Estimates, from a fitted model

Columns: ML-estimated bulk modulus [GPa]; ML-estimated formation enthalpy [eV/atom]
Bi7W3: 64, 0.23
CsLiO (P4/nmm, no. 129): 25, -1.59
Cr2GeN: 170, -0.40
CoPdGa: 170, -0.40
In0.798Ga0.042S (Fm-3m, no. 225): 47, -0.68
NdCdNi4: 130, -0.31
Na4Br1.84Ga21.16: 45, -0.27
NaBeF3 (sodium trifluoroberyllate): 40, -3.38
BaAl9Ni2: 80, -0.38
high-temperature YB3H12: 18, -0.20
NiSnO3 (nickel stannate) (R-3c, no. 167): 190, -1.67
CrAs0.79Sb0.21: 100, -0.25
TbSe2: 80, -1.75
RbC3: 24, 0.12
Mg(GaH4)2: 12, 0.00
PIrS2: 130, -0.62
TaGa2PbIO6: 58, -2.10
SrZnAsF: 62, -2.05
BaTaF7 (P21/m, no. 11): 42, -3.76
GdPd2: 120, -0.86
Ag0.9Au0.1Ni2Ga: 150, -0.19
BaAg2CO4: 60, -1.54
RbBiS2O8: 35, -1.66
FeAg2SnP3: 80, -0.15
Nb2GeTe4: 52, -0.55
SrCrAlO4: 120, -3.05
R-3m LaO4: 90, -2.01
SiSb2O5: 40, -2.08
GeMoO4: 220, -1.97
Sc2Ge5: 90, -0.54
SbNbCr2O8: 190, -2.31
P-1 Li6Be8O11: 100, -2.71